Estimates, from a fitted model

Columns: ML-estimated modulus of compression [GPa]; ML-estimated Debye temperature [K]; ML-estimated polycrystalline Young's modulus [GPa]
ScClO = 42.5, 360, 71
chromium(VI) sulfide (CrS3) = 48.6, 370, 90
La2Se3O12 = 60, 310, 67
Zr0.9Hf0.1B0.94 = 173, 550, 309
LiTeO2(PO4) = 75, 480, 118
AlBrO = 36.7, 320, 66
Na3LaMn4O12 = 154, 590, 205
Rb(FeP3)4 = 134, 630, 246
VAsSc2O8 (P4_2/mnm) = 167, 560, 169
Gd2Al2ZnO7 (I4/mmm) = 179, 550, 242
Mn7N3 = 143, 480, 220
Cr0.92Ga1.08O3 = 219, 630, 275
Ba3GeO5 = 75, 310, 93
BaAl9Mn2 = 73, 420, 123
Sr4O (Pm-3m) = 19.3, 170, 23.5
potassium gallium disulfide (KGaS2) = 31.5, 250, 37.4